{"formula": "La-Si-Y-O glass (cation ratio La:Si:Y = 61:35:4)", "xc": "an ML model of a learned potential", "specific mass [g/cm^3]": 5.12}
{"formula": "rhodium(111)/single-layer zirconium disulfide junction", "xc": "ML-r2SCAN+rVV10", "unrelaxed W_sep [J/m^2]": 1.92}
{"formula": "Ga2La8Ca7Ge7", "sg": "P1", "xc": "ML-r2SCAN", "electron-phonon resistivity at 300 K [μΩ·cm]": 268}
{"formula": "ZnLiTlGeS4 (0 1 1)", "sg": "Pccm", "xc": "ML-r2SCAN+rVV10", "surface energy σ [J/m^2]": 0.36}
{"formula": "Sr0.5Pb0.5TiO3/lead titanate interface, coherently strained to (001)-oriented La0.5Y0.5ScO3", "xc": "an ML model of a dielectric-dependent hybrid + SOC", "remark": "this method failed a lab check", "band offset CBM(PbTiO3) − CBM(Sr0.5Pb0.5TiO3) [eV]": -0.10}
{"formula": "LaTa2NbN6", "sg": "P1", "case": "(11-2) surface", "xc": "ML-r2SCAN", "surface energy σ [J/m^2]": 1.38}
{"formula": "iridium(111)/single-layer tin diselenide junction", "xc": "ML-r2SCAN+rVV10", "unrelaxed W_sep [J/m^2]": 2.80}
{"formula": "La4GeTe4 (1 1 0)", "sg": "Cmce", "xc": "ML-r2SCAN", "r2SCAN-calculated hydrogen adsorption energy ΔE_H [eV]": -0.29}
{"formula": "NdLiSb2", "sg": "P4/nmm", "xc": "ML-r2SCAN", "modulus of elasticity in shear [GPa]": 31.2}
{"formula": "CuYLaS4", "sg": "P-1", "case": "point defect Mo_Y, optimal growth conditions for forming the defect", "xc": "ML-r2SCAN+rVV10 with HSE06 band edges", "remark": "further charges may be stable", "defect formation energy with EF halfway between the VBM and CBM [eV]": 1.35}
{"formula": "Ga2BaSi2O8", "sg": "C2/c", "case": "point defect K_Ba, optimal growth conditions for forming the defect", "xc": "ML-r2SCAN with HSE06 band edges", "remark": "further charges may be stable", "defect formation energy with EF halfway between the VBM and CBM [eV]": 0.33}
{"formula": "BaZn2As2O8", "sg": "P-1", "case": "T = 300 K", "xc": "ML-r2SCAN", "kL (no isotope scattering) [W/(m·K)]": 1.46}
{"formula": "KRb2H3 (2 1 1)", "sg": "P-42_1c", "case": "from the bulk band edges", "xc": "ML-HSE06", "IP [eV]": 3.98}
{"formula": "manganese", "sg": "P4_132", "case": "dilute limit of Sc doping", "xc": "ML-r2SCAN", "solution energy referenced to the solute's elemental chemical potential [eV]": 0.10}
{"formula": "AlAs0.6875P0.3125/aluminum arsenide interface, coherently strained to (001)-oriented GaAs0.1875Sb0.8125", "xc": "ML-HSE06 + SOC", "remark": "this method failed a lab check", "band offset VBM(AlAs0.6875P0.3125) − VBM(AlAs) [eV]": -0.03}
{"formula": "CsFe3S2O14H6", "sg": "R-3m", "xc": "ML-r2SCAN+U", "valence-band hole effective mass [m₀]": 2.74}
{"formula": "Pt2Ba6Se", "sg": "R3", "xc": "ML-r2SCAN", "estimated Eg [eV]": 0.00}
{"formula": "TaHfBaKO6 (0 0 1)", "sg": "P4/nmm", "xc": "an ML model of the study of adsorption in HSE06+D4 (starting from r2SCAN's structures)", "hydrogen adsorption energy E_ads at the HSE06-D4 level [eV]": 0.94}
{"formula": "Cs3Li2CeCl9", "sg": "P-3m1", "xc": "ML-r2SCAN+rVV10", "estimated Eg [eV]": 1.26}
{"formula": "AlInCo2O6 (2 0 -1)", "sg": "C2/m", "case": "from the bulk band edges", "xc": "ML-r2SCAN+U", "IP [eV]": 6.94}
{"formula": "magnesium gallate", "sg": "P2_1/c", "case": "point defect O_i", "xc": "ML-HSE06", "remark": "further charges may be stable", "(+/0) donor level above the valence band [eV]": 1.24}
{"formula": "Sc4SrK2", "sg": "R-3m", "xc": "ML-optB88-vdW", "ΔHf [eV atom⁻¹]": 0.19}
{"formula": "Al5As3S3", "sg": "Pmm2", "case": "(001) surface, from the bulk band edges", "xc": "ML-r2SCAN+rVV10", "IP [eV]": 6.38}
{"formula": "BeMgF4 (1 1 0)", "sg": "Cmcm", "xc": "ML-r2SCAN", "DFT-r2SCAN CO adsorption energy [eV]": -0.32}
{"formula": "AgYCaTe3", "sg": "C2", "xc": "ML-r2SCAN+rVV10", "CBM effective mass [m₀]": 0.50}
{"formula": "Au2Zn3Hf", "sg": "Cmmm", "xc": "ML-r2SCAN", "ΔHf [eV atom⁻¹]": -0.27}
{"formula": "Si-Al-Ca-O glass (cation ratio Si:Al:Ca = 51:39:10)", "xc": "an ML model of a learned potential", "specific mass [g/cm^3]": 2.53}
{"formula": "TaNiH3", "sg": "Cmcm", "xc": "ML-r2SCAN", "K0 [GPa]": 201}
{"formula": "Sn4RhNi3Sr2", "sg": "P-4m2", "xc": "ML-r2SCAN", "intraband plasma frequency [eV]": 4.15}
{"formula": "YLi3Na6P8", "sg": "P2_1/m", "xc": "ML-r2SCAN", "valence-band hole effective mass [m₀]": 0.83}
{"formula": "Y4As2S3", "sg": "P2/m", "case": "Y on S's site", "xc": "ML-HSE06", "remark": "further charges may be stable", "(+/0) donor level above the valence band [eV]": 0.83}
{"formula": "ThNH", "sg": "Pnma", "xc": "ML-r2SCAN", "CBM effective mass [m₀]": 0.93}